Learned estimates of DFT results for real and hypothetical materials

Task: estimate the ML-r²SCAN result for AlNd3S6 (space group #58).
Answer: mean lattice thermal conductivity with one isotope of each element at 300 K by the Boltzmann equation in r2SCAN 1.98 W/(m K)

Q: What does ML-r²SCAN give for NiGa2Th2O5 (space group #183)?
A: The predicted band gap is 0.00 eV.

Task: estimate the ML-r²SCAN result for HoZr3Ir2 (space group Pmc21).
Answer: bulk modulus 127 GPa

Task: estimate the ML-r²SCAN result for AlCuSrSe3 (space group #11).
Answer: hole mass 0.82 m_e

Task: estimate the ML-HSE06+SOC result for MgS0.875Te0.125/GaAs0.6875P0.3125 on InP(001) (remark: this method failed a lab check).
Answer: electron barrier from the first layer into the second -0.72 eV

Task: estimate the ML-r²SCAN+rVV10 with HSE06 band edges result for Pb(001) on CeO2(110) (fluorite structure).
Answer: electron barrier 0.94 eV

Task: estimate the ML-HSE06+SOC result for InP/Ge on GaAs(001) (remark: this method failed a lab check).
Answer: hole barrier from the first layer into the second -0.81 eV

Task: estimate the ML-r²SCAN+rVV10 result for C12H12F5NO4Ti (space group #2).
Answer: energy of formation -0.82 eV/atom

Q: What does ML-r²SCAN give for Y2BaS5 (space group #3) (T = 300 K)?
A: The isotopically pure lattice thermal conductivity is 2.09 W/(m K).

Task: estimate the ML-r²SCAN+rVV10 result for one germanium and one tin atom with their lattice sites swapped in ordered Si0.2Sn0.5Ge0.3 (space group #62) (charge: 0).
Answer: energy to exchange two nearby atoms -0.09 eV

Q: What does ML-r²SCAN+rVV10 give for CuPd(110) on ruthenium diboride-structured RuB2(210) (remark: this method failed a lab check)?
A: The work of separation is 3.43 J/m².

Task: estimate the ML-HSE06+SOC result for the junction between InAlAs (In fraction 0.8125) and Al0.75Ga0.25As0.25Sb0.75 (substrate: In0.25Al0.75As(001)) (remark: this method failed a lab check).
Answer: hole barrier from the first layer into the second -0.42 eV

Task: estimate the ML-r²SCAN+rVV10 result for the (02-21) surface of La6Ta7O21 (space group R-3).
Answer: surface energy 1.45 J/m2

Task: estimate the ML-r²SCAN result for the (100) surface of Nb4AuC2 (space group Cmcm).
Answer: work function 3.80 eV

Task: estimate the ML-r²SCAN result for C17H17NO (space group #4).
Answer: hole mass 10.0 m_e

Q: What does ML-r²SCAN give for W5Zr2K2O20 (space group #132)?
A: The electronic permittivity is 3.55.

Q: What does ML-r²SCAN with HSE06 band edges give for an O vacancy in NbO2Cl (space group #85) (growth conditions giving the lowest defect formation energy) (remark: further charges may be stable)?
A: The formation energy with Fermi level in mid gap is -0.58 eV.

Task: estimate the ML-r²SCAN+rVV10 result for C19H14Cs4OTc (space group P-1).
Answer: hole mass 25.9 m_e

Task: estimate the ML-HSE06+SOC result for the junction between AlP and HgMgS (Hg fraction 0.25) (substrate: Al0.3125Ga0.6875As(001)) (remark: this method failed a lab check).
Answer: hole barrier from the first layer into the second 1.02 eV

Q: What does ML-r²SCAN give for a (114)-oriented surface of BaZn4Ge (space group #62)?
A: The surface energy is 0.70 J/m2.

Task: estimate the ML-r²SCAN result for amorphous Si71B25Ge4 (remark: a learned potential made the glass).
Answer: density 4.05 g/cm³

Task: estimate the ML-r²SCAN+rVV10 result for SiSbPb2Se6 (space group #14).
Answer: hole mass 1.02 m_e

Q: What does ML-r²SCAN give for AgRu2Y3 (space group #123)?
A: The energy of formation is -0.36 eV/atom.

Q: What does ML-r²SCAN give for Rh2VYSb2 (space group #31)?
A: The energy of formation is -0.83 eV/atom.